Estimates for ideal, clean interfaces

We ran estimated r2SCAN+rVV10 on Fm-3m Pd(111) on P42/mnm MoO2(001) and found that its ideal work of separation (W_sep) is 2.13 J m-2. When Fm-3m CoSi2(110) on I-42d CuBS2(101) is calculated with estimated r2SCAN+rVV10 (remark: this method failed a lab check: work of separation), the ideal work of separation (W_sep) is 1.86 J m-2. When the hexagonal Nb5N6(10-10)/tantalum nitride (10-10) [P-62m] interface is calculated with estimated r2SCAN+rVV10, the ideal work of separation (W_sep) is 3.81 J m-2. We ran estimated r2SCAN+rVV10 on Pm-3m VRh3(111) on I4/mmm OsAl2(110) (remark: this method failed a lab check: work of separation) and found that its ideal work of separation (W_sep) is 4.9 J m-2. We ran estimated r2SCAN+rVV10 on the tetragonal yttrium disilicide (103)/orthorhombic ruthenium diboride (100) interface and found that its ideal work of separation (W_sep) is 2.7 J m-2. We ran estimated r2SCAN+rVV10 on the hexagonal hafnium(10-10)/silicon carbide (110) [F-43m] interface (remark: this method failed a lab check: work of separation) and found that its ideal work of separation (W_sep) is 4.51 J m-2. We ran estimated r2SCAN+rVV10 on the fcc nickel(100)/orthorhombic titanium monosilicide (210) interface and found that its ideal work of separation (W_sep) is 4.57 J m-2. We ran estimated r2SCAN+rVV10 on the cubic ZrRu(110)/hexagonal cadmium sulfide (11-20) interface (remark: this method failed a lab check: work of separation) and found that its ideal work of separation (W_sep) is 2.28 J m-2.